Surrogate-model predictions for known or invented materials

With ML-r²SCAN with HSE06 band edges, we obtain for Cr on Re's site in NaRe2O5(CrO4) in P212121 (remark: further charges may be stable) a (0/-1) defect level above the top of the valence band of 2.24 eV.
With ML-r²SCAN, we obtain for Ge(111) with a ScGa2 overlayer an interface energy of 0.41 J/m2.
Calculations on a (2-1-11)-oriented trigonal Mo2YN3 surface in #147 with ML-r²SCAN yield an electron work function of 3.27 eV.
With ML-r²SCAN, we obtain for orthorhombic Mn2Ba2O4Te in #62 an electron effective mass m* of 2.8 mₑ.